ML-hybrid DFT (HSE06) gives Mg3GeO4F2 (space group P-1) a predicted E_g of 5.7 eV.
ML-DFT (r2SCAN) gives the La₄Rh₃/GaN(0001̄) interface an interfacial energy σ of 0.7 J m-2.
ML-r²SCAN+U gives a (1 1 1) slab of triclinic V₃CrO₈ (space group P1) (from the bulk band edges) an ionization potential (IP) of 6.1 eV.
ML-r²SCAN+U predicts that Rb2KCrF6 (space group Fm-3m) has a bulk elastic modulus of 42 GPa.
ML-r²SCAN+rVV10 with HSE06 band edges predicts that Zn on Ni's site in Zn3NiS4 (space group I-42m) (in the growth that favours it most) (remark: further charges may be stable) has a formation energy with the Fermi level at midgap of 0.1 eV.
ML-DFT (r2SCAN) predicts that a (0 1 0) slab of orthorhombic La₁₀Si₁₇ (space group Imm2) has a surface energy per unit area of 0.9 J m-2.
ML-hybrid DFT (HSE06) predicts that triclinic AgAl₂Se₃Pt (space group P1) has a predicted E_g of 0.9 eV.
ML-DFT (r2SCAN) gives monoclinic AuVNb₂Ca₂Sr (space group C2) a ΔE_f of -0.1 eV per atom.
ML-DFT (r2SCAN) predicts that a neutral Nb vacancy in cubic Nb₇Hf (space group Im3̄m) (Nb-rich regime) has an energy of formation of 2.4 eV.
ML-r²SCAN+U gives Sr2La2TaNbV2O12 (space group Pc) a shear modulus of 81 GPa.
ML-DFT (r2SCAN) predicts that a (2 1 1) slab of cubic GaMo₃ (space group Pm3̄n) has a vacuum work function of 4.3 eV.
ML-r²SCAN on a learned potential's paths predicts that Sc migration by the interstitial mechanism in WSc2 (space group I4/mmm) (path: the easiest) has a barrier height for migration of 0.3 eV.